Predictions of a model fitted to DFT for real and hypothetical materials (not calculations):

crystal	space group	theory	result
GaN (100) [F-43m]/Li2PdO2 (001) [Immm] heterojunction, coincidence cell 2	-	ML-r2SCAN+rVV10 with HSE06 band edges	valence band lineup (GaN measured from Li2PdO2) 0.60 eV
(11-1)-oriented Mg3SeS2 surface	C2/c, #15	ML-r2SCAN meta-GGA	valence band maximum below the vacuum level 5.70 eV